{"formula": "amorphous Se-Ge-As-Te (27 at.% Ge, 20 at.% As and 18 at.% Te, balance Se)", "xc": "ML-r²SCAN+D3", "remark": "a learned potential made the glass", "estimated bandgap energy with band tails omitted [eV]": 1.29}
{"formula": "amorphous Se-Ge-As (38 at.% Ge and 15 at.% As, balance Se)", "xc": "an ML model of a learned potential", "mass per unit volume [g/cc]": 4.53}
{"formula": "LaIr5/CdZnTe2(110)", "xc": "ML-r²SCAN with HSE06 band edges", "remark": "this method failed a lab check", "Ec − EF at the interface [eV]": 0.32}
{"formula": "LaCu2/AlSb(001)", "xc": "ML-r2SCAN meta-GGA", "interfacial energy [J/m²]": -0.80}